Estimates only: a machine-learned model predicted what each named method would give, and no value below is a calculation or measurement. Some random noise has been added.

Property: segregation energy (energy change on moving the dopant from inside the semiconductor to its most stable interface site); system: the zirconium interstitial where Er5Si3 meets Si(111) (remark: an idealized interface); ML-r²SCAN value: -2.8 eV.
Density functional theory with ML-HSE06 puts the pairing energy (isolated defects minus complex) for neutral pair from neutral constituents for a defect pair of substitutional Cl on the O site and substitutional Cl on the O site in cubic In₂O₃ at -0.4 eV.
For the pair binding energy (energy released on pairing) for neutral defects of a Nb_Ge-Nbᵢ pair in diamond-cubic Ge, ML-HSE06 yields 1.8 eV.
At the ML-HSE06 level, the complex binding energy for neutral pair from neutral constituents (> 0 is attractive) for W_{i}-Bi_{S} in zinc blende ZnS is 3.3 eV.
Method: ML-HSE06; property: binding energy (positive if they attract) (between neutral defects); structure: a vacancy of Hf next to Ti on Hf's site in HfSiO4 (I41/amd); value: about 0.3 eV.
For one oxygen atom in an interstitial position trapped by a vacancy decorated with three C on adjacent substitutional sites in α-Ge, we find the ML-HSE06 neutral-interstitial binding energy to be 2.03 eV.
As for C on the Ge site neighboring P on the Ge site (C_Ge–P_Ge) in zinc-blende SiGe (an ordered alloy), the pairing energy for neutral pair from neutral constituents (isolated defects minus complex) with ML-HSE06 comes out at about 0.1 eV.
The ML-HSE06 value of the pair binding energy for neutral pair from neutral constituents (energy cost of separating the pair) for a defect pair of vanadium incorporated on the Si sublattice and Br incorporated on the Si sublattice in zinc-blende Si0.5Ge0.5 (ordered alloy) is 1.2 eV.
